Properties predicted by machine learning.

When triclinic Te14H13BrN2OS (space group P-1, no. 2) is calculated with ML-r2SCAN+rVV10, the hole mass is 1.52 m_e.

We ran ML-r2SCAN+rVV10 on monolayer HfS2 on Cu(110) and found that its unrelaxed work of separation is 1.13 J/m².

We ran ML-DFT-r2SCAN on the (10-11) surface of rhombohedral GdTaC2 (space group R-3m, no. 166) and found that its surface energy is 1.92 J/m2.

We ran ML-r2SCAN+rVV10 on monoclinic Mg4Cd10SiTe16 (space group P21, no. 4) and found that its hole mass is 0.93 m_e.

We ran ML-DFT-r2SCAN on the (130) surface of orthorhombic SrLa2O4 (space group Cmcm, no. 63) and found that its adsorption energy of Cl by r2SCAN is -0.64 eV.

When amorphous Al0.6Hf0.4O1.46P0.16 on GaAs is calculated with ML-r2SCAN with hybrid band edges (remark: a learned potential made the glass; this method failed a lab check), the electron barrier is 2.36 eV.

We ran ML-r2SCAN with HSE06 band edges on interstitial O in Am2O3 (space group Pbcn) (remark: further charges may be stable) and found that its transition level above valence band (+1/0) is 0.38 eV.

When a Pt vacancy (V_Pt) in tetragonal PtO (Δμ at the growth limit of lowest defect ΔH_f) is calculated with ML-r2SCAN with HSE06 band edges (remark: further charges may be stable), the formation energy with Fermi level in mid gap is 0.98 eV.